Estimates for ideal, clean interfaces

| Crystal | Functional | Remark | Work of separation [J/m²] |
|---|---|---|---|
| CuS2(100)/SrS2(112) stack | estimated r²SCAN+rVV10 | this method failed a lab check: work of separation | 0.6 |
| YGe(001)/FeCo(110) stack | estimated r²SCAN+rVV10 | - | 2.6 |
| RuTe2(110)/AgInS2(101) stack | estimated r²SCAN+rVV10 | - | 0.8 |
| PtSi(100)/LiCoO2(10-14) stack | estimated r²SCAN+rVV10 | this method failed a lab check: work of separation | 2.2 |
| PrCd(100)/NiSi2(110) stack | estimated r²SCAN+rVV10 | - | 2.7 |
| cubic TaN(100)/CaSc2O4(100) stack | estimated r²SCAN+rVV10 | this method failed a lab check: work of separation | 1.5 |
| LaCu2(10-11)/TaRu(110) stack | estimated r²SCAN+rVV10 | - | 3.1 |
| ZrS3(001)/NaTmS2(10-14) stack | estimated r²SCAN+rVV10 | - | 0.3 |
| SrNbO3(010)/PtSb(10-11) stack | estimated r²SCAN+rVV10 | - | 1.7 |
| α-W(110)/PbTe(111) stack | estimated r²SCAN+rVV10 | this method failed a lab check: work of separation | 1.9 |
| Pm-3m MgPd(111) on P63/mcm Hf5Ge3(0001) | estimated r²SCAN+rVV10 | - | 3.8 |
| K(110) on In2O3(11−20) (corundum structure) | estimated r²SCAN+rVV10 | this method failed a lab check: a work of adhesion's change between two substrates | 1.1 |
| Yb(111)/Sc5Si3(0001) stack | estimated r²SCAN+rVV10 | - | 1.9 |
| Hf2Si(001)/Ag2BaGeS4(001) stack | estimated r²SCAN+rVV10 | this method failed a lab check: work of separation | 3 |
| Cs(100)/TbAs(100) stack | estimated r²SCAN+rVV10 | - | 0.7 |
| NiMnSb(111)/Os(0001) stack | estimated r²SCAN+rVV10 | - | 4.1 |
| CuScO2(11-20)/RbF(100) stack | estimated r²SCAN+rVV10 | - | 1 |
| Pm-3m NdZn(110) on Pca21 HfO2(210) | estimated r²SCAN+rVV10 | this method failed a lab check: work of separation | 1.6 |
| AgGaS2(101)/PdSe2(001) stack | estimated r²SCAN+rVV10 | - | 0.4 |
| In(101)/WO2(100) | estimated r²SCAN+rVV10 | this method has passed no lab check, and failed one on pairs that react | 1 |
| Cu2CdSiTe4(103)/TmNiSb(110) stack | estimated r²SCAN+rVV10 | - | 1.4 |
| TaNi2(001)/HfN(100) stack | estimated r²SCAN+rVV10 | - | 4.2 |
| P2/c YTaO4(001) on R-3m NaN3(01-12) | estimated r²SCAN+rVV10 | - | 0.8 |
| ZrTe(10-11)/LuVO4(110) stack | estimated r²SCAN+rVV10 | this method failed a lab check: work of separation | 1.7 |
| Pd(001)/C49-type TiSi2(010) | estimated r²SCAN+rVV10 | this method has passed no lab check, and failed one on pairs that react | 4.5 |
| Ccce AuSn4(001) on Pm-3m AuZn(100) | estimated r²SCAN+rVV10 | - | 1.5 |
| WC(10-10)/CuBSe2(110) stack | estimated r²SCAN+rVV10 | this method failed a lab check: work of separation | 1.3 |
| Ta(110)/RbO(011) stack | estimated r²SCAN+rVV10 | this method failed a lab check: work of separation | 0.4 |
| Nb21S8(110)/CuAlS2(101) stack | estimated r²SCAN+rVV10 | this method failed a lab check: work of separation | 2.6 |
| P63/mmc Ti3SiC2(0001) on P42/nmc ZrO2(001) | estimated r²SCAN+rVV10 | this method failed a lab check: work of separation | 3.3 |
| rhombohedral GeTe(11-20)/GdAlO3(100) stack | estimated r²SCAN+rVV10 | - | 0.5 |
| Mo(100)/TaB2(10-12) stack | estimated r²SCAN+rVV10 | - | 5.8 |